Calculated results with some random noise added

Calculations on the Al_Ti substitutional defect as a nearest neighbour of Nb substituting for Ti in rutile TiO2 (P42/mnm) with approximate HSE06 (remark: sensitive to the host's soft mode) yield a binding energy (positive if they attract) (between neutral defects) of 2.87 eV.

With approximate HSE06, we obtain for substitutional W on the Hf site and Ga occupying one Hf site side by side in HfZrO4 (Pc) (an ordered alloy) (remark: a level of Ga_Hf–W_Hf may be missing) an energy lowering upon pairing, Ga_Hf(-1) + W_Hf(+2) → Ga_Hf–W_Hf(+1) of 0.94 eV.